# A fitted model's guesses for possibly hypothetical materials (not first-principles results)

[ML-r²SCAN with hybrid band edges] a-P₀.₅Ga₀.₅O₁.₂₂N₀.₅₂/4H-SiC stack (remark: a learned potential made the glass; this method failed a lab check): electron barrier = 1.4 eV
[ML-r²SCAN with hybrid band edges] a-Al₂Ca₂O₅/gallium nitride stack (remark: a learned potential made the glass; this method failed a lab check): electron barrier = 1.9 eV
[ML-r²SCAN with hybrid band edges] a-Pr₀.₈Zr₀.₂O₁.₆/4H-SiC stack (remark: a learned potential made the glass; this method failed a lab check; 4f levels left out): electron barrier = 0.0 eV
[ML-r²SCAN with hybrid band edges] a-Sc₀.₇Si₀.₃ON₀.₄₃/4H-SiC stack (remark: a learned potential made the glass; this method failed a lab check): electron barrier = 0.9 eV